Approximate values from a learned model for possibly hypothetical materials:

With ML-r2SCAN+rVV10, we obtain for LaMoSe3 [P4/mmm] an E_coh per atom of 4.93 eV per atom.
With ML-r²SCAN, we obtain for Ag1 O1 P1 [#62] a vibrational free energy at 1000 K of -327 meV atom⁻¹.
Calculations on Bi1 Ir1 Mn10 Sr12 Y3 [#65] with ML-r²SCAN yield a bandwidth of hyperbolic dispersion of 0.000 eV.
Calculations on SbSiAsO6 [P312] with ML-r²SCAN yield an intensity of the strongest infrared line of 3609 km/mol.